Approximate values: calculated results with some random noise added.

Using approximate r2SCAN+rVV10 with HSE06 band edges, we find that the valence offset (film less substrate) for P63/mmc InSe(0001) on C2/c LaNbO4(22-1) is 2.35 eV.
Method: approximate r2SCAN+rVV10; property: work of separation; structure: bcc Mo (110)/monoclinic Ta₂O₅ (110) (remark: this method failed a lab check: work of separation); value: 1.87 J/m².
In the case of the Hᵢ–Ga_Zn complex in monoclinic indium gallium zinc oxide (InGaZnO₄) (No. 10, an ordered alloy), the binding energy (positive if they attract) (between neutral defects) from approximate DFT-HSE06 is about -0.7 eV.
Note on a substitutional Cd impurity (Al or Ga site) at the Al₀.₂₅Ga₀.₇₅N/GaN(0001) interface (2.85×10¹⁴ per cm²): segregation energy (from the interior of GaN) with approximate DFT-HSE06 is 0.0 eV.
We consider largely disordered PbTa on top of a-ZrO₂, interfacial oxygen 7 nm⁻² (remark: a learned potential made the glass), for which the approximate DFT-r2SCAN unrelaxed work of separation is 2.37 J/m².
Within the approximate r2SCAN with HSE06 band edges approximation, the electron barrier for Pt3Pb on InAlAs2(001) (remark: this method failed its lab check) takes the value about 0.66 eV.
Question: For the V_O–V_Hf complex in monoclinic hafnium dioxide (remark: the host may rearrange around v_Hf–v_O(+1); the host may rearrange around v_Hf(-1)), what is the binding energy (positive if they attract) (v_Hf(-1) + v_O(+2) → v_Hf–v_O(+1)) in approximate PBE0? Answer: about 2.19 eV.
If you need the lowest energy found relative to the nearest pair (charge 0, 3.45 Å apart) for the Ga_Ge–F_O complex in argutite (germanium oxide), approximate DFT-r2SCAN gives 0.3 eV.
With the approximate r2SCAN+rVV10 with HSE06 band edges functional, the electron barrier from the lower sheet into the upper for the WSe₂/TiNBr vdW heterojunction (remark: unreliable, as it has next to no gap) works out to 1.95 eV.
Approximate HSE06+SOC puts the electron barrier from the first layer into the second for the junction between Ge and SiGe (Ge fraction 0.71875) on Si₀.₂₅Ge₀.₇₅(110) at about -0.01 eV.
What does approximate r2SCAN+rVV10 with HSE06 band edges give for the conduction offset (film less substrate) of Pnma Sb2S3(100) on F-43m BN(110)? -3.00 eV.
